Estimates, from a fitted model

For each compound: ML-estimated static permittivity; ML-estimated melting point [K]
F4 Ir1: 4.78, 594
C1 Li1 O1: 5.5, 899
C1 K1 S1 Sb1: 9.8, 729
Ba<sub>2</sub>Mg<sub>0.94</sub>Zn<sub>0.06</sub>WO<sub>6</sub>: 18.5, 2179
Ce2MnCoO6: 20.0, 1854
Ca4PrCo0.03B2.97O10: 10.8, 1768
Ca1 Ge1 O5 Sn1: 14.6, 1807
Li1 Nb1 O4 Sr1: 17.3, 1680
Ir2 O26 P7 Tb3: 7.5, 1392
Cd2Si: 22.8, 854
K<sub>2</sub>NiH<sub>6</sub>C<sub>2</sub>O<sub>9</sub>: 6.0, 744
F21 Fe4 Si3: 5.4, 842
Pr2Se0.3Re0.7O5: 18.6, 1944
PbTi<sub>0.09</sub>Zr<sub>0.91</sub>O<sub>3</sub>: 112, 1623
Ba1 Ca2 Mo2 O9: 10.9, 1552
Sr3NiNb2O9: 29.5, 2243
Cs<sub>2</sub>WO<sub>0.81</sub>Cl<sub>5.19</sub>: 6.6, 735
Ba2Ce0.018Y0.5Ho0.5NbO6.036 [Fm-3m]: 42.5, 2518
Bi4 Cs1 O17 Pt4 Ta1: 26.1, 1400
Ca<sub>0.2</sub>Ba<sub>1.8</sub>GdVO<sub>6</sub>: 21.6, 1994
Mn1 N3 Y1: 19.6, 1675
Br3 Co1 K1: 6.8, 743
F2 O1 Sb1: 15.0, 763
NdSc0.2Fe0.8O3: 28.9, 1964
CaLaGdO4: 24.9, 2260
Ca<sub>0.43</sub>Sr<sub>0.57</sub>MnO<sub>3</sub>: 37.5, 1859
Be1 O4 W1: 12.8, 1528
H2BaNi(AsO4)2: 8.7, 1206
C2NClO2: 3.06, 301
Gd<sub>0.32</sub>Ca<sub>0.68</sub>MnO<sub>3</sub>: 29.3, 1915
Ba4 Ge4 O13 Zn1: 9.4, 1648
Ag1 Cl7 La2: 10.0, 929